According to ML-HSE06, the magnesium self-interstitial in Ga₂GeMgO₆ (R3) (remark: further charges may be stable) has an ε(+/0) − Ev of 4.8 eV.